Surrogate-model predictions

At the ML-predicted r2SCAN+rVV10 level, P-3m1 Ge2Sb2Te5(0001) with a P-3m1 MgBr2(0001) overlayer shows a work of separation of 0.21 J m-2. According to ML-predicted r2SCAN+rVV10, I-42d CdSiAs2(110) with a P63/mmc ZrNi3(10-10) overlayer (remark: this method failed a lab check: work of separation) has a work of separation of 2.93 J m-2. At the ML-predicted r2SCAN+rVV10 level, Pnma Co2Si(101) with a P-3m1 PdTe2(0001) overlayer shows a work of separation of 2.28 J m-2. At the ML-predicted r2SCAN+rVV10 level, P-3m1 Ag2F(10-10) with a Pm-3m Sr3SnO(100) overlayer shows a work of separation of 2.75 J m-2. According to ML-predicted r2SCAN+rVV10, Pm-3n Mo3Si(100) with a Fm-3m Rh2P(100) overlayer has a work of separation of 5.1 J m-2. According to ML-predicted r2SCAN+rVV10, I4/mmm Mn2Au(103) with a Fd-3m TiW(100) [bcc (100)] overlayer has a work of separation of 3.35 J m-2. According to ML-predicted r2SCAN+rVV10, P-62m TaN(10-10) with a Cmcm Zr3AlN(001) overlayer has a work of separation of 4.07 J m-2. According to ML-predicted r2SCAN+rVV10, R-3m GaGeTe(0001) with a R-3m Ba3Nb2O8(0001) overlayer has a work of separation of 0.26 J m-2. According to ML-predicted r2SCAN+rVV10, Fd-3m MgIn2S4(100) with a Pm-3m ErMg(100) overlayer (remark: this method failed a lab check: work of separation) has a work of separation of 3.46 J m-2. According to ML-predicted r2SCAN+rVV10, Fm-3m Al(100) with a P21/c Co2Al9(011) overlayer has a work of separation of 2.29 J m-2. At the ML-predicted r2SCAN+rVV10 level, P-6m2 MoP(0001) on Fd-3m Si(100) (remark: this method failed a lab check: work of separation) shows a work of separation of 4.31 J m-2. According to ML-predicted r2SCAN+rVV10, Fm-3m Au(111) with a Fd-3m Pd13Te3(111) overlayer has a work of separation of 2.5 J m-2. According to ML-predicted r2SCAN+rVV10, I41/amd HfSiO4(100) on P-3m1 TiS2(0001) has a work of separation of 0.33 J m-2. According to ML-predicted r2SCAN+rVV10, P63/mmc AgCoO2(10-10) with a Fm-3m Au(110) overlayer (remark: this method failed a lab check: work of separation) has a work of separation of 1.29 J m-2. According to ML-predicted r2SCAN+rVV10, P63/mmc PtSn(10-11) with an Im-3m V(110) overlayer has a work of separation of 3.74 J m-2. According to ML-predicted r2SCAN+rVV10, P-3m1 CaMg2Sb2(0001) with a R-3m RbHoSe2(10-11) overlayer has a work of separation of 0.47 J m-2. According to ML-predicted r2SCAN+rVV10, Fm-3m CaF2(110) with a Fd-3m PrPt2(111) overlayer (remark: this method failed a lab check: work of separation) has a work of separation of 0.99 J m-2. According to ML-predicted r2SCAN+rVV10, Pmc21 AlInN2(010) [wurtzite (10-10)] on P2/c GdTaO4(001) has a work of separation of 1.45 J m-2. At the ML-predicted r2SCAN+rVV10 level, P4/nmm NdSF(001) with a Fd-3m C(100) overlayer shows a work of separation of 1.61 J m-2. At the ML-predicted r2SCAN+rVV10 level, the MgSiN2(100)/Pb(001) interface (remark: this method failed its lab check) shows a work of separation of 0.86 J m-2. At the ML-predicted r2SCAN+rVV10 level, the TiAl-terminated Ti3AlC(111)/CuZn(110) interface (remark: this method has passed no lab check, and failed one on pairs that react) shows a work of separation of 3.37 J m-2. According to ML-predicted r2SCAN+rVV10, I41/amd Sn(100) with a C2/m Ti8Se3(20-1) overlayer has a work of separation of 3.15 J m-2. According to ML-predicted r2SCAN+rVV10, R-3c CaCO3(10-14) with a Fdd2 PtF4(100) overlayer has a work of separation of 1.08 J m-2. At the ML-predicted r2SCAN+rVV10 level, I4/mmm TiAl3(112) on Pm-3m LiTl(111) shows a work of separation of 1.47 J m-2.